crystal	space group	system	theory	result
Cs3BiTe3	Pnma	-	ML-r2SCAN+rVV10	κL (avg., isotopically pure, 300 K, r2SCAN-BTE) 0.251 W/m·K
GaZr2Si	Amm2, orthorhombic	(001)-oriented surface	ML-r²SCAN	energy of hydrogen adsorption with the regularized-restored SCAN (r²SCAN) functional -0.58 eV